Approximate values from a learned model for materials that may not exist.

ML-HSE run on tetragonal barium calcium zirconium oxide BaCaZr2O6 [P4/mmm] finished: clamped-ion dielectric permittivity ε(∞) = 4.13
ML-HSE run on monoclinic Cu7MgMo3O16(SeO4) [Pm] finished: formation energy = -1.29 eV per atom
ML-r2SCAN with HSE06 band edges run on trigonal Li3GdAl7InN10 [P3], Al_{N} (remark: further charges may be stable) finished: (+/0) CTL above the VBM = 2.54 eV
ML-r²SCAN run on monoclinic AgCd(SO4)2 [C2/m] finished: formation energy = -1.26 eV per atom
ML-r²SCAN run on amorphous B14Hf72Nb14 alloy (remark: a learned potential made the glass; the modulus is about 15% above a fully relaxed glass's) finished: modulus of elasticity = 103 GPa
ML-HSE run on SrVSeO6 [P-31c] finished: clamped-ion dielectric permittivity ε(∞) = 3.80
ML-HSE06 with spin-orbit coupling where it matters, over all directions run on Ca3MgTe3SeO12 [Cmc21] finished: effective mass of electrons = 1.26 m_e
ML-r²SCAN run on RbAl6Si2F27 [R32] finished: shear modulus = 36.5 GPa
ML-r2SCAN+rVV10 with HSE06 band edges run on 1L-HfS2 in contact with ZrN(100) (remark: this method failed a lab check) finished: Ec − EF at the interface = 0.22 eV
ML-r²SCAN run on monoclinic ScTl3Co2CuAg2 [Cm] finished: shear modulus = 23.4 GPa
ML-r²SCAN run on orthorhombic Cu4Te5S [Pmmn] finished: bulk resistivity at room temperature = 86 μΩ-cm
ML-r²SCAN run on CaLa2Rh9 [R-3m] finished: shear modulus = 45.8 GPa
ML-r²SCAN run on orthorhombic K3TlZn2Ge2Te8 [P222], temperature: 300 finished: lattice contribution to the thermal conductivity at 300 K (directional average, single isotope per element, r2SCAN + BTE) = 0.40 W/m·K
ML-HSE06 + SOC run on InAlAs (12.5% In)/HgZnS (62.5% Hg) (substrate: GaAs(001)) (remark: this method failed a lab check) finished: valence band step from Hg0.625Zn0.375S to In0.125Al0.875As = 0.51 eV
ML-DD-r2SCANH with spin-orbit coupling run on LiSrB3S6 [Cc] finished: predicted band gap = 4.82 eV
ML-r²SCAN run on fcc Au, dilute solid solution of calcium finished: dissolution energy from the elemental solute = -2.10 eV